Properties predicted by machine learning for materials that may not exist (not simulated directly).

ML-HSE06 with spin–orbit coupling predicts that the In<sub>0.375</sub>Ga<sub>0.625</sub>As<sub>0.75</sub>P<sub>0.25</sub>/In<sub>x</sub>Al<sub>1−x</sub>As (x = 0.5) heterojunction on a (110) In<sub>0.012</sub>Al<sub>0.988</sub>As substrate (remark: this method failed a lab check) has an E<sub>v</sub>(In<sub>0.375</sub>Ga<sub>0.625</sub>As<sub>0.75</sub>P<sub>0.25</sub>) - E<sub>v</sub>(In<sub>0.5</sub>Al<sub>0.5</sub>As) of 0.09 eV.